Values estimated by a neural network for real and hypothetical materials (not simulated directly):

Within ML-DFT (r2SCAN), the (110) face of Y3ZrNi9Sn6Rh4 (space group P4mm) is found to have a surface energy per unit area of 1.43 J/m². Y6Mn3Al10Mo6W5 (space group R-3m) was studied in ML-DFT (r2SCAN), where its heat of formation equals -0.23 eV atom⁻¹. Within ML-r²SCAN with HSE06 band edges, YSb on Ge(001) (remark: this method failed a lab check) is found to have an n-SBH of 0.35 eV. The (310) face of Ba4Ga3Ge2Sb3 (space group Cmmm) was studied in ML-DFT (r2SCAN), where its r²SCAN adsorption energy of NH3 equals -0.78 eV. Within ML-r²SCAN+rVV10, InBi2Te (space group P4/mmm) is found to have a G of 14.7 GPa. Within ML-r²SCAN+rVV10 with HSE06 band edges, the rock salt-type NaF(001)/Ni(001) interface is found to have an n-SBH of 3.70 eV. Within ML-DFT (r2SCAN), a dilute Cr solute in Fe (space group Fm-3m) is found to have a dissolution energy from the elemental solute of 0.17 eV. a-In–Ge–Te–Se (8 at.% In, 26 at.% Ge, 38 at.% Te and 28 at.% Se) was studied in ML-r²SCAN+rVV10 (remark: a learned potential made the glass), where its density equals 5.15 g/cm³.